- C7H13N3O3 (space group P21), Cl on O's site, in the growth that favours it most: ML-r²SCAN with HSE06 band edges (remark: further charges may be stable) formation energy with Fermi level in mid gap 2.35 eV
- cubic spinel AgIn5S8 (space group No. 216), gadolinium replacing silver, optimal growth conditions for forming the defect: ML-r²SCAN with HSE06 band edges (remark: further charges may be stable) formation energy with Fermi level in mid gap -0.74 eV
- Cd2SnSiP4 (space group I-4), In on Cd's site, in the growth that favours it most: ML-r²SCAN with HSE06 band edges (remark: further charges may be stable) formation energy with Fermi level in mid gap 0.11 eV
- ZrSnSiO6 (space group P2/c), interstitial Ag, in the growth that favours it most: ML-r²SCAN with HSE06 band edges (remark: further charges may be stable) formation energy with Fermi level in mid gap 4.86 eV
- Ac3Gd6Sc5W3O30 (space group No. 28), native scandium interstitial, optimal growth conditions for forming the defect: ML-r²SCAN with HSE06 band edges (remark: further charges may be stable) formation energy with Fermi level in mid gap -0.46 eV
- MgAlBO4 (space group No. 4), zinc replacing aluminum: an ML model of the study of a defect (r²SCAN, against HSE06's band edges, with one trapped carrier's self-interaction removed) (remark: further charges may be stable) defect's formation energy in mid-gap, under the growth that favours it 0.43 eV
- Ba6Sn2Ge (space group No. 62), germanium vacancy, optimal growth conditions for forming the defect: ML-r²SCAN with HSE06 band edges (remark: further charges may be stable) formation energy with Fermi level in mid gap 0.24 eV
- Zn2TiO4 (space group No. 74), lithium in an interstitial position: an ML model of the study of a defect (r²SCAN, against HSE06's band edges, with one trapped carrier's self-interaction removed) (remark: further charges may be stable) defect's formation energy in mid-gap, under the growth that favours it 0.04 eV
- BaSr3Si2O8 (space group No. 2), aluminum replacing barium, optimal growth conditions for forming the defect: ML-r²SCAN with HSE06 band edges (remark: further charges may be stable) formation energy with Fermi level in mid gap 1.91 eV
- Cu2Ga2TeS3 (space group No. 5), phosphorus replacing sulfur, optimal growth conditions for forming the defect: ML-r²SCAN with HSE06 band edges (remark: further charges may be stable) formation energy with Fermi level in mid gap 0.51 eV
- HfTiO4 (space group No. 2), niobium replacing hafnium, optimal growth conditions for forming the defect: ML-r²SCAN with HSE06 band edges (remark: further charges may be stable) formation energy with Fermi level in mid gap -0.16 eV
- InSiTe (space group No. 166), nickel in an interstitial position, optimal growth conditions for forming the defect: ML-r²SCAN+rVV10 with HSE06 band edges (remark: further charges may be stable) formation energy with Fermi level in mid gap 1.76 eV
- BeCa2MgSi2O8 (space group No. 147), beryllium vacancy, optimal growth conditions for forming the defect: ML-r²SCAN with HSE06 band edges (remark: further charges may be stable) formation energy with Fermi level in mid gap 0.77 eV
- AgGaP2Se6 (space group No. 163), hydrogen in an interstitial position, optimal growth conditions for forming the defect: ML-r²SCAN+rVV10 with HSE06 band edges (remark: further charges may be stable) formation energy with Fermi level in mid gap 1.26 eV
- CaV2O6 (space group No. 12), molybdenum replacing vanadium, optimal growth conditions for forming the defect: ML-r²SCAN with HSE06 band edges (remark: further charges may be stable) formation energy with Fermi level in mid gap -0.39 eV
- BaCuPaS4 (space group P21/m), La on Ba's site, in the growth that favours it most: ML-r²SCAN with HSE06 band edges (remark: further charges may be stable) formation energy with Fermi level in mid gap 0.37 eV
- Zn8Se7S (space group No. 216), bromine replacing selenium: an ML model of the study of a defect (r²SCAN, against HSE06's band edges) (remark: further charges may be stable) defect's formation energy in mid-gap, under the growth that favours it 0.05 eV
- Be2SnGeTe9As10 (space group No. 2), mercury replacing beryllium: an ML model of the study of a defect (r²SCAN+rVV10, against HSE06's band edges) (remark: further charges may be stable) defect's formation energy in mid-gap, under the growth that favours it 0.20 eV
- AgNiSbTe3 (space group P212121), Ni on Sb's site, in the growth that favours it most: ML-r²SCAN with HSE06 band edges (remark: further charges may be stable) formation energy with Fermi level in mid gap 1.10 eV
- Sr3Y4O9 (space group R3), interstitial Li: an ML model of the study of a defect (r²SCAN, against HSE06's band edges) (remark: further charges may be stable) defect's formation energy in mid-gap, under the growth that favours it -0.89 eV
- Al2BiP (space group No. 122), hydrogen in an interstitial position: an ML model of the study of a defect (r²SCAN+rVV10, against HSE06's band edges) (remark: further charges may be stable) defect's formation energy in mid-gap, under the growth that favours it 1.52 eV
- HfZrSi4O12 (space group No. 15), native oxygen interstitial, optimal growth conditions for forming the defect: ML-r²SCAN with HSE06 band edges (remark: further charges may be stable) formation energy with Fermi level in mid gap 2.52 eV
- Ti(SeO3)2 (space group No. 14), chlorine replacing oxygen, optimal growth conditions for forming the defect: ML-r²SCAN with HSE06 band edges (remark: further charges may be stable) formation energy with Fermi level in mid gap 1.06 eV
- Ag2Al2TeS3 (space group No. 5), antisite tellurium on the aluminum sublattice, optimal growth conditions for forming the defect: ML-r²SCAN with HSE06 band edges (remark: further charges may be stable) formation energy with Fermi level in mid gap 2.48 eV
- Hf3TeS5 (space group No. 157), phosphorus replacing sulfur, optimal growth conditions for forming the defect: ML-r²SCAN+rVV10 with HSE06 band edges (remark: further charges may be stable) formation energy with Fermi level in mid gap 1.17 eV
- MgZn3O4 (space group No. 31), cesium replacing magnesium, optimal growth conditions for forming the defect: ML-r²SCAN with HSE06 band edges (remark: further charges may be stable) formation energy with Fermi level in mid gap 3.96 eV
- Ga4Sb3As (space group No. 121), oxygen in an interstitial position: an ML model of the study of a defect (r²SCAN+rVV10, against HSE06's band edges) (remark: further charges may be stable) defect's formation energy in mid-gap, under the growth that favours it 1.93 eV
- YAgSe2 (space group P-421m), interstitial Se, in the growth that favours it most: ML-r²SCAN+rVV10 with HSE06 band edges (remark: further charges may be stable) formation energy with Fermi level in mid gap 1.16 eV
- Mg3CdO4 (space group No. 139), copper replacing magnesium: an ML model of the study of a defect (r²SCAN, against HSE06's band edges) (remark: further charges may be stable) defect's formation energy in mid-gap, under the growth that favours it 0.32 eV
- ZrO2 (space group No. 12), zirconium vacancy, optimal growth conditions for forming the defect: ML-r²SCAN with HSE06 band edges (remark: further charges may be stable) formation energy with Fermi level in mid gap 4.17 eV
- Cu3In2GaSe6 (space group No. 5), magnesium replacing indium, optimal growth conditions for forming the defect: ML-r²SCAN with HSE06 band edges (remark: further charges may be stable) formation energy with Fermi level in mid gap 0.24 eV
- MgHf2O5 (space group No. 63), gallium replacing hafnium, optimal growth conditions for forming the defect: ML-r²SCAN with HSE06 band edges (remark: further charges may be stable) formation energy with Fermi level in mid gap 0.65 eV